# Learned estimates of DFT results for materials that may not exist (not simulated directly)

Within ML-r2SCAN, Tb$_{3}$ONS$_{2}$ (#12) is found to have a vibrational free energy (200 K) of 30 meV/atom.